Estimates for ideal, clean interfaces

| Crystal | Functional | Remark | Result |
|---|---|---|---|
| Pm-3m LaPd3 (100)/Pm-3m MgAu (100) interface | ML-estimated r2SCAN+rVV10 | - | work per unit area to separate the interface into two free surfaces 3.15 J m⁻² |
| Fd-3m YRh2(100) on Fd-3m Si(110) | ML-estimated r2SCAN+rVV10 | this method failed a lab check: work of separation | work per unit area to separate the interface into two free surfaces 3.55 J m⁻² |
| F-43m CdTe (111)B/P-3m1 CaMg2Bi2 (0001) interface | ML-estimated r2SCAN+rVV10 | - | work per unit area to separate the interface into two free surfaces 0.92 J m⁻² |
| Pnma LaAsTe(001) on F-43m GaAs(110) | ML-estimated r2SCAN+rVV10 | - | work per unit area to separate the interface into two free surfaces 0.54 J m⁻² |
| Cmc2_1 BaZnF4 (110)/Pbcn MgNb2O6 (100) interface | ML-estimated r2SCAN+rVV10 | - | work per unit area to separate the interface into two free surfaces 1.42 J m⁻² |
| Pm-3m TmMg(100) on Pca21 CoAsS(010) | ML-estimated r2SCAN+rVV10 | this method failed a lab check: work of separation | work per unit area to separate the interface into two free surfaces 3.09 J m⁻² |
| Pm-3m TmTl (100)/Fd-3m Si (110) interface | ML-estimated r2SCAN+rVV10 | this method failed a lab check: work of separation | work per unit area to separate the interface into two free surfaces 3.12 J m⁻² |
| Fm-3m Rb2Se(111) on R-3m Ba3As2O8(0001) | ML-estimated r2SCAN+rVV10 | - | work per unit area to separate the interface into two free surfaces 0.79 J m⁻² |
| Pm-3m ScAl3(111) on P-31c Ti3O(0001) | ML-estimated r2SCAN+rVV10 | - | work per unit area to separate the interface into two free surfaces 3.83 J m⁻² |
| Fm-3m VH2(110) on P6/mmm LaCu2(10-10) | ML-estimated r2SCAN+rVV10 | - | work per unit area to separate the interface into two free surfaces 2.61 J m⁻² |
| Pm-3m YZn(100) on Pm-3n Nb3Ge(100) | ML-estimated r2SCAN+rVV10 | - | work per unit area to separate the interface into two free surfaces 3.54 J m⁻² |
| Cmcm CrB(021) on Pm-3m ScAl3(111) | ML-estimated r2SCAN+rVV10 | - | work per unit area to separate the interface into two free surfaces 4.7 J m⁻² |
| P6_3/mmc Ru (10-10)/I4_1/amd ThCl4 (101) interface | ML-estimated r2SCAN+rVV10 | this method failed a lab check: work of separation | work per unit area to separate the interface into two free surfaces 0.99 J m⁻² |
| Fm-3m LaTe(100) on Fm-3m LiCl(100) | ML-estimated r2SCAN+rVV10 | this method failed a lab check: work of separation | work per unit area to separate the interface into two free surfaces 0.37 J m⁻² |
| P6_3/mmc MoS2 (0001)/P6_3mc CdS (0001)A interface | ML-estimated r2SCAN+rVV10 | - | work per unit area to separate the interface into two free surfaces 0.28 J m⁻² |
| Pm-3m YPt3 (110)/Fm-3m AgCl (110) interface | ML-estimated r2SCAN+rVV10 | this method failed a lab check: work of separation | work per unit area to separate the interface into two free surfaces 2.4 J m⁻² |
| P-31m Ta2N(11-2-1) on P4/mmm CuAu(101) | ML-estimated r2SCAN+rVV10 | - | work per unit area to separate the interface into two free surfaces 3.17 J m⁻² |
| Pm-3m NbRh3 (100)/Pm-3n Mo3Si (110) interface | ML-estimated r2SCAN+rVV10 | - | work per unit area to separate the interface into two free surfaces 5.09 J m⁻² |
| I-42m Zr3GeO8 (101)/R-3m BaTiF6 (11-20) interface | ML-estimated r2SCAN+rVV10 | - | work per unit area to separate the interface into two free surfaces 1.18 J m⁻² |
| Pnma SrRuO3 (010)/R-3m Sr3V2O8 (01-12) interface | ML-estimated r2SCAN+rVV10 | this method failed a lab check: work of separation | work per unit area to separate the interface into two free surfaces 0.96 J m⁻² |
| Cmcm YGe(010) on P63/mmc C(0001) | ML-estimated r2SCAN+rVV10 | - | work per unit area to separate the interface into two free surfaces 0.75 J m⁻² |
| Ce (001)/Mg-ended MgB2 (0001) | ML-estimated r2SCAN+rVV10 | this method has passed no lab check, and failed one on pairs that react | reversible work per unit area to separate the interface into two free surfaces 1.88 J m⁻² |
| Fm-3m LaSe (100)/Fd-3m Fe3O4 (100) interface | ML-estimated r2SCAN+rVV10 | - | work per unit area to separate the interface into two free surfaces 2.01 J m⁻² |
| Pm-3m YbHg (110)/Pm-3m HoTl (110) interface | ML-estimated r2SCAN+rVV10 | - | work per unit area to separate the interface into two free surfaces 2.03 J m⁻² |
| Pm-3m LaMg (111)/I4/mmm In (101) interface | ML-estimated r2SCAN+rVV10 | - | work per unit area to separate the interface into two free surfaces 1.95 J m⁻² |
| I4/mmm ZrH2(101) on Im-3 IrAs3(100) | ML-estimated r2SCAN+rVV10 | this method failed a lab check: work of separation | work per unit area to separate the interface into two free surfaces 1.77 J m⁻² |
| I4/mcm TiSb2 (101)/P6_3/mmc Mg (10-10) interface | ML-estimated r2SCAN+rVV10 | - | work per unit area to separate the interface into two free surfaces 1.37 J m⁻² |
| Fd-3m Ge (110)/R3m InSe (0001) interface | ML-estimated r2SCAN+rVV10 | - | work per unit area to separate the interface into two free surfaces 0.26 J m⁻² |
| I-4 ZnGa2Te4 (100)/P4/nmm LaSF (001) interface | ML-estimated r2SCAN+rVV10 | - | work per unit area to separate the interface into two free surfaces 0.26 J m⁻² |
| P4/mbm V3B2 (100)/P6_3/mmc YCuO2 (11-22) interface | ML-estimated r2SCAN+rVV10 | this method failed a lab check: work of separation | work per unit area to separate the interface into two free surfaces 2.6 J m⁻² |
| P6/mmm NbB2 (0001)/Cmcm NbB (010) interface | ML-estimated r2SCAN+rVV10 | - | work per unit area to separate the interface into two free surfaces 5.01 J m⁻² |
| Fd-3m LuRh2 (110)/Fm-3m LaMg3 (110) interface | ML-estimated r2SCAN+rVV10 | - | work per unit area to separate the interface into two free surfaces 3.32 J m⁻² |